Estimated by a model fitted to DFT

With ML-predicted HSE06, we obtain for Se occupying one O site and one C atom in an interstitial position on neighbouring sites in α-quartz SiO2 (remark: shallow levels aren't counted) a distance of the +2/+1 level below the conduction band of 5.52 eV.
With ML-HSE06, we obtain for the As_Si-C_Si pair in 3C-SiC (F-43m) a charge-conserving binding energy for As_Si(+1) + C_Si(0) → As_Si–C_Si(+1) of 0.04 eV.
Calculations on the +2 state of mobile interstitial Pd in HfO2 (monoclinic) with surrogate HSE06 yield a migration energy of 3.67 eV.
Calculations on one Te atom in place of a host Si atom as a nearest neighbour of an interstitial Mn atom in silicon with ML-predicted HSE06 (remark: shallow levels aren't counted) yield a transition level above valence band (+1/0) of 1.13 eV.
With ML-HSE06, we obtain for Si atom at an interstitial site in the 0 charge state in SnO (tetragonal) a rate-limiting migration barrier of 0.91 eV.
With ML-estimated HSE06, we obtain for an extra Be atom between lattice sites and one Ca atom in place of a host Al atom on neighbouring sites in alpha-Al2O3 (R-3c) (remark: shallow levels aren't counted) a transition level above valence band (+2/+1) of 0.28 eV.
With ML-predicted r2SCAN, we obtain for vacancy-mediated oxygen diffusion in GaAs (F-43m) (zinc-blende, on As's site, paired with a vacancy of As, charge 0) an energy barrier for diffusion (excluding formation) of 2.59 eV.
Calculations on C in place of one La atom paired with K at a La site in hexagonal La2O3 (P-3m1) with ML-predicted HSE06 yield a pair binding energy (C_La(+3) + K_La(0) → C_La–K_La(+3)) of 1.22 eV.
With estimated HSE06, we obtain for substitutional copper on the zirconium sublattice next to a potassium interstitial in monoclinic ZrO2 (P21/c) a E_B (neutral) of 5.28 eV.
Calculations on a single Ca atom replacing Zr and F substituting for O side by side in Hf0.5Zr0.5O2 in hafnia's polar orthorhombic form, with Hf and Zr in alternate (001) planes with surrogate HSE06 yield a binding energy (positive if they attract) (between neutral defects) of 4.46 eV.
With ML-HSE06, we obtain for W at a Zn site paired with a H atom at an interstitial site in zinc-blende ZnSe a binding energy with the Fermi level at the conduction band's bottom of 0.51 eV.
Calculations on an extra, interstitial Cu atom beside Hf replacing a B atom in cubic BN with surrogate HSE06 yield a fixed-charge binding energy (q = -1) of 1.95 eV.